Estimated by a model fitted to DFT

Compound & Symmetry & System & Theory & Result \\
\hline
HfO2 & Pca21 & complex of an interstitial Fe atom and an empty Hf lattice site at nearest-neighbour separation & ML-predicted HSE06 & binding energy (positive if they attract) (between neutral defects) 7.27 eV \\
Hf0.5Zr0.5O2 in hafnia's polar orthorhombic form, with Hf and Zr in alternate (001) planes & - & one C atom in place of a host Zr atom and Sr at a site normally held by Hf side by side & surrogate HSE06 & complex binding energy for total charge +1 1.78 eV \\
quartz (SiO2) & P3221 & interstitial Li atom directly beside Se on the O sublattice & ML-predicted HSE06 & energy released by the reaction Se_O(+2) + Li_i(+1) → Se_O–Li_i(+3) -1.56 eV \\
4H-SiC & - & Zn on the Si site beside Be substituting for Si & ML-predicted HSE06 & binding energy of the -2 complex -0.01 eV \\